The ML-estimated thermal conductivity of Ca₂HfO₄ is usually quoted as 3.56 W m⁻¹ K⁻¹.
The ML-estimated thermal conductivity of CeCo4P12 is usually quoted as 20.8 W m⁻¹ K⁻¹.
The ML-estimated thermal conductivity of Ag₅SnAs₃ is usually quoted as 16.1 W m⁻¹ K⁻¹.
The ML-estimated thermal conductivity of Rb₃GeI₃O₁₁ is usually quoted as 0.78 W m⁻¹ K⁻¹.
The ML-estimated thermal conductivity of CsHoGeS₄ is usually quoted as 3.12 W m⁻¹ K⁻¹.
The ML-estimated thermal conductivity of Zn0.84Mg0.16Se is usually quoted as 4.22 W m⁻¹ K⁻¹.
The ML-estimated thermal conductivity of MnMo₄P₁₂ is usually quoted as 11.7 W m⁻¹ K⁻¹.
The ML-estimated thermal conductivity of P₂PdS₆ [C2/m] is usually quoted as 6.6 W m⁻¹ K⁻¹.
The ML-estimated thermal conductivity of K3In2I9 is usually quoted as 0.206 W m⁻¹ K⁻¹.
The ML-estimated thermal conductivity of As2F6 [R-3c] is usually quoted as 2.16 W m⁻¹ K⁻¹.
The ML-estimated thermal conductivity of LaMg2Sb2 is usually quoted as 3.35 W m⁻¹ K⁻¹.
The ML-estimated thermal conductivity of GaBi₈SbBr₉ is usually quoted as 1.05 W m⁻¹ K⁻¹.
The ML-estimated thermal conductivity of Li₂HgI₃ is usually quoted as 0.156 W m⁻¹ K⁻¹.
The ML-estimated thermal conductivity of Ga₅SiSb₃Se is usually quoted as 1.96 W m⁻¹ K⁻¹.
The ML-estimated thermal conductivity of Tl₁.₉₈In₀.₀₂AgI₃ is usually quoted as 0.277 W m⁻¹ K⁻¹.